ML estimates (not simulated directly)

Rh-Au-Zn compound Rh₃Au₄Zn₄ (Immm, #71) | ML-DFT-r2SCAN | smallest principal plasma frequency: 3.97 eV
Sn₂(SeO₄)₃ (P1̄, #2) | ML-r2SCAN+U shifted to the HSE06 gap | direct absorption edge (α = 1 μm⁻¹): 4.50 eV
C12H14HgCl4N2 (Cm) | ML-r2SCAN+rVV10 | atomization energy per atom: 4.46 eV atom⁻¹
Ca2Ga3Mg2 (Cmcm) | ML-DFT-r2SCAN | energy of the lowest plasmon mode: 12.3 eV
Sc₂GaN₃ (scandium gallium nitride) (Imm2, #44) | ML-r2SCANh | calculated density: 4.45 g cm⁻³
Mn-Pd-Sn compound Mn₃Pd₃Sn₂ (Pmmm, #47) | ML-DFT-r2SCAN | calculated density: 9.07 g cm⁻³
C₂₆H₂₂Br₄O₂ (P1̄, #2) | ML-r2SCAN+rVV10 shifted to the HSE06 gap | Abbe number: 10.9
NiSi(AsO₄)₂ (C2/m, #12) | ML-DFT-r2SCAN | band gap pressure coefficient: 23 meV/GPa
Na3CrF8 (I-42m) | ML-r2SCAN+U | separation between the lowest conduction band and the next one of the same spin: 0.90 eV
VMo₂Si₆ (vanadium molybdenum silicide) (C222, #21) | ML-DFT-r2SCAN | universal anisotropy: 0.035
Sr2Ir3GaSi4 (P-4m2) | ML-DFT-r2SCAN | C_abs/V of a small sphere in water (400–700 nm): 25.2 μm²/μm³
Cu-Ag-In compound Cu₆AgIn₅ (I4/mmm, #139) | ML-DFT-r2SCAN | imaginary dielectric function ε2 (interband only) at 3 eV: 8.3
P21/c XeF3(10-1) on C2/c GdNbO4(010) | ML-r2SCAN+rVV10 with HSE06 band edges (remark: 4f levels left out) | conduction-band offset (XeF₃ minus GdNbO₄): -1.60 eV
Ge₂PON (P3m1, #156) | ML-r2SCAN+rVV10 | predicted lowest direct bandgap: 2.84 eV
orthorhombic Sr₂Si(100)/cubic BaSnO₃(100) | ML-r2SCAN+rVV10 | shortest nearest-neighbour distance across the interface: 2.40 Å
Yb₆Hf₃Au₄S₉ (ytterbium hafnium gold sulfide) (Pm, #6) | ML-DFT-r2SCAN | C44: 35.3 GPa
Al2PdTi3 (Fmmm) | ML-DFT-r2SCAN | C_abs/V of a small sphere in water (400–700 nm): 14.9 μm²/μm³
Tc₃SeCl₇ (P3m1, #156) | ML-r2SCAN+U+rVV10 shifted to the HSE06 gap | direct absorption edge (α = 10 μm⁻¹): 2.07 eV
CsY₂CuS₄ (cesium yttrium copper sulfide) (Cmcm, #63) | ML-DFT-r2SCAN | polaron effective mass m*p (electron): 0.96 m_e
Cu₃Ga₃Te₄Se₂ (Cc, #9) | ML-r2SCAN+rVV10 shifted to the HSE06 gap | direct absorption edge (α = 10 μm⁻¹): 2.20 eV
Yb-Zn compound Yb₃Zn₁₁ (Immm, #71) | ML-DFT-r2SCAN | calculated density: 8.49 g cm⁻³
Mg2As2O7 (C2/m) | ML-DFT-r2SCAN | predicted band-gap deformation potential dE_g/d ln V: -5.58 eV
Dy₅Ir₂B₆ (dysprosium iridium boride) (R3̄m, #166) | ML-DFT-r2SCAN | transverse elastic wave velocity vt: 2.79 km s⁻¹
Sr16LaGa7Co2Ni4 (P41) | ML-DFT-r2SCAN | Pugh's ductility index (B/G): 1.72